Surrogate-model predictions

- Ir(001) in contact with B-terminated HfB₂(0001): ML-estimated r²SCAN+rVV10 (remark: this method has passed no lab check, and failed one on pairs that react) interfacial work of separation 5.4 J/m²
- Nb₄O₅(100) on top of Ge(110): ML-estimated r²SCAN+rVV10 (remark: this method failed a lab check: work of separation) interfacial work of separation 2.56 J/m²
- PaIr₃(111) on top of BaCu₂O₂(100): ML-estimated r²SCAN+rVV10 (remark: this method failed a lab check: work of separation) interfacial work of separation 2.15 J/m²
- Mo₅Si₃(101) on top of La₁₀Si₈O₃(101̄0): ML-estimated r²SCAN+rVV10 interfacial work of separation 2.98 J/m²